SrGeAg2 (space group P63/mmc) by ML-DFT-r2SCAN => G-modulus 25 GPa
Ba11Sr3 (space group Immm) by ML-DFT-r2SCAN => G-modulus 6 GPa
Zr9TiIn2 (space group Pmmm) by ML-DFT-r2SCAN => G-modulus 46 GPa
Y3PaGe3Mo3Ru (space group R-3) by ML-DFT-r2SCAN => G-modulus 55 GPa
Ca42Zn2CuC2N (space group Pmm2) by ML-DFT-r2SCAN => G-modulus 10 GPa
Ca3Pt8Ge (space group R3m) by ML-DFT-PBEsol => G-modulus 60 GPa
K2BaGd2F10 (space group P21/m) by ML-r2SCAN+rVV10 => G-modulus 27 GPa
BaPt4Cu (space group P-6m2) by ML-DFT-r2SCAN => G-modulus 64 GPa
MgGa14Cu24Pd24Au (space group F-43m) by ML-DFT-r2SCAN => G-modulus 38 GPa
GaSnP3 (space group Pnma) by ML-DFT-r2SCAN => G-modulus 43 GPa
MnCrPbSe3O3 (space group P312) by ML-r2SCAN+U => G-modulus 21 GPa
ScAlTiO5 (space group P2_1/c) by ML-DFT-r2SCAN => G-modulus 81 GPa